Formula	Symmetry	Case	Method	Ionization potential [eV]
sodium silver zirconium selenide NaAgZrSe₃	C2/c, no. 15	(111) facet, from the bulk band edges	ML-r²SCAN+rVV10	4.96
SnSe (tin selenide)	Pnma, no. 62	(100) facet, from the bulk band edges	ML-r²SCAN+rVV10	4.62
Sr₂GeO₄ (strontium orthogermanate)	Pnma, no. 62	(210) facet, from the bulk band edges	ML-HSE06 hybrid DFT	6.89
strontium bismuth oxide SrBi₂O₄	C2, no. 5	(110) facet, from the bulk band edges	ML-r²SCAN+rVV10	5.04
magnesium rhodium oxide MgRh₂O₄	Fd3̄m, no. 227	(110) facet, from the bulk band edges	ML-r2SCAN meta-GGA	5.11
ordered Hg₀.₂₅Cd₀.₇₅S	Pmn2₁, no. 31	(110) facet, from the bulk band edges	ML-r2SCAN meta-GGA	6.14
Gd₇ScAlGa₇O₂₄	P1̄, no. 2	(001) facet, from the bulk band edges	ML-HSE06 hybrid DFT	6.97
CdV₂O₆ (cadmium metavanadate)	C2/m, no. 12	(100) facet, from the bulk band edges	ML-HSE06 hybrid DFT	8.53
Sr6GaN5	P63/mcm	(10-11) surface, from the bulk band edges	ML-r2SCAN meta-GGA	2.38
barium gallium aluminum sulfide BaGaAlS₄	P4/nbm, no. 125	(110) facet, from the bulk band edges	ML-r²SCAN+rVV10	4.44
pyrite-type ruthenium diselenide	-	(111) facet, from the bulk band edges	ML-r2SCAN meta-GGA	6.08
ordered In₀.₇₅Al₀.₂₅N	I4̄2m, no. 121	(001) facet, from the bulk band edges	ML-HSE06 hybrid DFT	5.21
YF₃ (yttrium fluoride)	R3̄, no. 148	(101̄1) facet, from the bulk band edges	ML-r²SCAN+rVV10	10.10
BaCr₂(As₂O₇)₂	P1̄, no. 2	(010) facet, from the bulk band edges	ML-r²SCAN+U	6.76
Zn₂Zr₂As₃P	C2, no. 5	(100) facet, from the bulk band edges	ML-HSE06 hybrid DFT	5.26
Sr₅AlGa₅Sb₃O₁₀	P1̄, no. 2	(001) facet, from the bulk band edges	ML-r2SCAN meta-GGA	3.99
spinel CdSc₂Se₄	-	(110) facet, from the bulk band edges	ML-r²SCAN+rVV10	5.80
Ge9Te6SeS2	P-1	(011) surface, from the bulk band edges	ML-r²SCAN+rVV10	4.73
TlAcGeS₄	P2₁/m, no. 11	(001) facet, from the bulk band edges	ML-r²SCAN+rVV10	5.33
NaHgAsS₄	I4̄, no. 82	(100) facet, from the bulk band edges	ML-HSE06 hybrid DFT	6.84
lithium cobalt oxide Li₃Co₄O₈	R3̄m, no. 166	(011̄2) facet, from the bulk band edges	ML-r²SCAN+U	5.54
Zn₂(AlF₄)F₃	Pnma, no. 62	(121) facet, from the bulk band edges	ML-HSE06 hybrid DFT	10.81
Sn₃(SO₄)₂	P2₁/c, no. 14	(102̄) facet, from the bulk band edges	ML-HSE06 hybrid DFT	6.69
cesium sodium gold oxide CsNa₂AuO₂	Pnnm, no. 58	(103) facet, from the bulk band edges	ML-HSE06 hybrid DFT	3.55
La3Ta2N5S2	I4/mmm	(110) surface, from the bulk band edges	ML-r2SCAN meta-GGA	5.06
RuBrCl3	C2/m	(001) surface, from the bulk band edges	ML-HSE06 hybrid DFT	7.39
AgNbO3	P4/mbm	(201) surface, from the bulk band edges	ML-HSE06 hybrid DFT	7.04
barium aluminum oxide Ba₃Al₄O₉	P1̄, no. 2	(001) facet, from the bulk band edges	ML-HSE06 hybrid DFT	6.31
Rb₂C₃O₃N₃H	Cmcm, no. 63	(010) facet, from the bulk band edges	ML-HSE06 hybrid DFT	5.86
La(CO3)F	P-62m	(11-21) surface, from the bulk band edges	ML-HSE06 hybrid DFT	7.59
La₂Se₃ (lanthanum(III) selenide)	C2/m, no. 12	(001) facet, from the bulk band edges	ML-HSE06 hybrid DFT	5.81
CdSbAs	Pna2₁, no. 33	(100) facet, from the bulk band edges	ML-HSE06 hybrid DFT	4.80